Machine-learning estimates, not calculations

orthorhombic HfO<sub>2</sub> in Pca2<sub>1</sub>, defect pair of a S substitutional on O and N at an interstitial site (S<sub>O</sub>–N<sub>i</sub>) / ML-HSE (remark: shallow levels aren't counted) / (+/3+) charge transition level above the VBM: 2.1 eV
diamond cubic Si, defect pair of a substitutional Cl dopant and Fe at an interstitial site (Cl<sub>Si</sub>–Fe<sub>i</sub>) / ML-estimated HSE / E<sub>b</sub> (neutral pair from neutral constituents, positive means attraction): 1.17 eV
4H-SiC, interstitial Ta diffusion, charge state +2 / ML-predicted r²SCAN / migration barrier: 1.95 eV
monoclinic ZrHfO<sub>4</sub> in Pc, defect pair of a Be substitutional on Zr and Cr at an interstitial site (Be<sub>Zr</sub>–Cr<sub>i</sub>), compositionally ordered alloy / ML-predicted HSE / E<sub>b</sub> (Fermi level at the host's own trapped hole's level, positive means attraction): 2.24 eV
β-Ga<sub>2</sub>O<sub>3</sub> in C2/m, defect pair of an O monovacancy and F at an interstitial site (V<sub>O</sub>–F<sub>i</sub>) / ML-HSE / E<sub>b</sub> (E<sub>F</sub> = E<sub>v</sub> + E<sub>g</sub>/2, positive means attraction): 2.14 eV
θ-Al<sub>2</sub>O<sub>3</sub>, defect pair of Be at an interstitial site and Ni at an interstitial site (Be<sub>i</sub>–Ni<sub>i</sub>) / ML-HSE / E<sub>b</sub> (Be<sub>i</sub><sup>2+</sup> + Ni<sub>i</sub><sup>0</sup> ⇌ (Be<sub>i</sub>–Ni<sub>i</sub>)<sup>2+</sup>, positive means attraction): 0.4 eV
C in Fd-3m, interstitial Cu next to interstitial Fe / ML-estimated HSE / E<sub>b</sub> (Cu<sub>i</sub><sup>+</sup> + Fe<sub>i</sub><sup>+</sup> ⇌ (Cu<sub>i</sub>–Fe<sub>i</sub>)<sup>2+</sup>, positive means attraction): -0.39 eV
monoclinic ZrO2 in P21/c, Nb on Zr's site next to interstitial Fe / ML-estimated HSE (remark: shallow levels aren't counted) / (2−/−) charge transition level below the CBM: 0.02 eV
alpha-quartz SiO<sub>2</sub>, defect pair of N at an interstitial site and Na at an interstitial site (N<sub>i</sub>–Na<sub>i</sub>) / ML-estimated HSE / E<sub>b</sub> (N<sub>i</sub><sup>-</sup> + Na<sub>i</sub><sup>+</sup> ⇌ (N<sub>i</sub>–Na<sub>i</sub>)<sup>0</sup>, positive means attraction): 1.76 eV
hexagonal GaN, defect pair of an Y substitutional on Ga and a Ga monovacancy (Y<sub>Ga</sub>–V<sub>Ga</sub>) / ML-estimated HSE (remark: shallow levels aren't counted) / (2−/−) charge transition level above the VBM: 1.8 eV
cubic Y<sub>2</sub>O<sub>3</sub> in Ia-3, defect pair of a B substitutional on Y and a Ca substitutional on Y (B<sub>Y</sub>–Ca<sub>Y</sub>) / ML-predicted HSE / E<sub>b</sub> (n-type limit, E<sub>F</sub> = E<sub>c</sub>, positive means attraction): -0.28 eV